Estimates, from a fitted model

For each compound: ML-estimated total thermal conductivity [W/(m K)]; ML-estimated rigidity [gigapascals]
Y₀.₁₃Zr₀.₈₇O₁.₉₂₆, 2.4 82
Tl₂Pd₃Se₄S₂, 1.3 14.8
Cs₅GeSb₃, 0.52 6.2
K₂CoS₂ (Ibam, orthorhombic), 2.0 11.6
Pb0.93Sn0.07S (Pnma), 1.0 26.5
Cs₃LiTe₂, 0.67 6.5
Al₀.₈₅B₀.₁₅N, 10 130
PdCl₄ (I4₁/amd, tetragonal), 3.3 8.2